Estimates, from a fitted model

Columns: ML-estimated electrical resistivity [μΩ cm]; ML-estimated thermal conductivity k [W/(m K)]; ML-estimated volume per atom [Å^3]
rhombohedral Y4Ni3 (#166) 129 1.84 22.1
LuNi8Ge4Ru 190 5.2 13.00
AgErC 103 3.80 16.32
SnTiAs 68 13.8 19.24
Ni0.02Cr0.98 20.9 26.5 12.00
CuLi2Ge 10.6 74 13.29
W3Ba2O9 34.4 25.2 13.47
Hf5B6 24.6 49.3 12.12
Zn2N 45.6 17.8 12.54
Au7Al2Rb4 57 13.5 27.3
NiFe2V2 69 17.0 12.02
W5NbO 62 16.0 14.77
Ti15As14 103 15.6 17.56
CeSb2Ir2C 146 3.29 19.03
Ba8Cu3.82GaGe41.18 103 7.0 23.3
Rb3C60 18.1 86 9.58
CdMn2O 164 5.9 14.04
Ga6Ru6W 50 18.5 13.87
Pn-3 Ta3Re3O11 376 5.4 11.26
La2AgSb 120 7.1 29.6
FeY2Si6 82 12.7 16.58
PdIn2 8.0 95 20.9
NiZrGe 237 6.7 15.57
PtFe3N 113 10.4 11.67
SmFe2Ga2 110 9.9 17.02
ZnAu0.8Te0.2 28.8 26.6 17.67
P63/mmc PrGe2Cu9 28.6 27.0 13.84
AlNd3C 146 2.10 25.5
PdSnBa 99 4.58 28.2
LaPd0.05Ni1.95P2 69 14.3 15.47
FeBa2 168 1.97 42.7
tetragonal SiB2Ir5 (#140) 70 13.5 12.02